Surrogate-model predictions

We ran ML-r2SCAN+rVV10 on InSe(0001) (P63/mmc) covered by YAg(110) (remark: this method failed a lab check: work of separation) and found that its work of separation is 1.33 J/m². When NiS(11-20) covered by Ni3B(011) is calculated with ML-r2SCAN+rVV10, the work of separation is 2.55 J/m². We ran ML-r2SCAN+rVV10 on Ti3InN(110) covered by Pd7Se4(010) and found that its work of separation is 4.24 J/m². When BaTiF6(10-10) covered by Pd4S(001) is calculated with ML-r2SCAN+rVV10 (remark: this method failed a lab check: work of separation), the work of separation is 0.46 J/m². When TiAl3(101) covered by Ti6O(10-10) is calculated with ML-r2SCAN+rVV10, the work of separation is 3.61 J/m². When Nb2O5(100) covered by Pd3Sn(111) is calculated with ML-r2SCAN+rVV10 (remark: this method failed a lab check: work of separation), the work of separation is 0.93 J/m². When V(110)/RuB2(110) (ruthenium diboride structure) is calculated with ML-r2SCAN+rVV10 (remark: this method has passed no lab check, and failed one on pairs that react), the work of separation is 5.43 J/m². We ran ML-r2SCAN+rVV10 on ZrTe2(0001) covered by Cu3Au(111) and found that its work of separation is 0.96 J/m². We ran ML-r2SCAN+rVV10 on Be(0001)/Nb-ended Nb2AlC(0001) (211 MAX structure) (remark: this method has passed no lab check, and failed one on pairs that react) and found that its work of separation is 4.56 J/m². When F-43m YPtSb(110) on P3221 SiO2(01-11) is calculated with ML-r2SCAN+rVV10, the work of separation is 1.89 J/m². When Pm-3m LaB6(111) on P63/mmc Ti2GaN(0001) is calculated with ML-r2SCAN+rVV10, the work of separation is 3.93 J/m². We ran ML-r2SCAN+rVV10 on SrPd2(100) covered by CoSi(100) and found that its work of separation is 2.58 J/m². We ran ML-r2SCAN+rVV10 on LaRh(010) covered by Hf2Si(101) and found that its work of separation is 2.35 J/m². When CaWO4(001) covered by ZrC(100) is calculated with ML-r2SCAN+rVV10 (remark: this method failed a lab check: work of separation), the work of separation is 0.72 J/m². We ran ML-r2SCAN+rVV10 on Fm-3m HfN(100) on Pm-3m RbCaF3(100) (remark: this method failed a lab check: work of separation) and found that its work of separation is 1.49 J/m². We ran ML-r2SCAN+rVV10 on LaSn3(100) covered by LaZn5(11-21) and found that its work of separation is 2.01 J/m². When MnTe(10-12) covered by WN(0001) is calculated with ML-r2SCAN+rVV10 (remark: this method failed a lab check: work of separation), the work of separation is 2.3 J/m². We ran ML-r2SCAN+rVV10 on OsAl2(001) covered by TaN(10-10) (P-6m2) (remark: this method failed a lab check: work of separation) and found that its work of separation is 2.39 J/m². We ran ML-r2SCAN+rVV10 on Bi2Ru2O7(110) covered by K(110) and found that its work of separation is 1.54 J/m². We ran ML-r2SCAN+rVV10 on Se(10-10) covered by Pd4S(100) (remark: this method failed a lab check: work of separation) and found that its work of separation is 1.99 J/m². When BaO(100) covered by Pd13Te3(100) is calculated with ML-r2SCAN+rVV10 (remark: this method failed a lab check: work of separation), the work of separation is 1.09 J/m². We ran ML-r2SCAN+rVV10 on ZrOS(110) covered by LaOF(100) and found that its work of separation is 2 J/m². We ran ML-r2SCAN+rVV10 on Fe3Al2Si4(001) covered by NbPd3(101) and found that its work of separation is 5.07 J/m². When Pd7Se2(10-1) covered by ZrPtGe(100) is calculated with ML-r2SCAN+rVV10, the work of separation is 4.21 J/m². When TiSi2(010) (Fddd) covered by MoC(10-10) is calculated with ML-r2SCAN+rVV10, the work of separation is 3.81 J/m². When I4/mmm HfH2(112) on P6/mmm YSi2(10-10) is calculated with ML-r2SCAN+rVV10, the work of separation is 1.97 J/m². When ThOTe(001) covered by MoSi2(101) is calculated with ML-r2SCAN+rVV10 (remark: this method failed a lab check: work of separation), the work of separation is 0.76 J/m². When Pt(111) covered by Hf2Ge(112) is calculated with ML-r2SCAN+rVV10, the work of separation is 5.07 J/m². When Y(0001)/Y-ended YB2(0001) (aluminium diboride structure) is calculated with ML-r2SCAN+rVV10 (remark: this method has passed no lab check, and failed one on pairs that react), the work of separation is 1.92 J/m². When Be(0001)/ZrN(110) (rock salt structure) is calculated with ML-r2SCAN+rVV10 (remark: this method has passed no lab check, and failed one on pairs that react), the work of separation is 2.73 J/m². We ran ML-r2SCAN+rVV10 on TiRe(110) covered by Y3Ge5(010) and found that its work of separation is 3.26 J/m². We ran ML-r2SCAN+rVV10 on TaB2(10-11) covered by CuAl(11-2) and found that its work of separation is 2.65 J/m².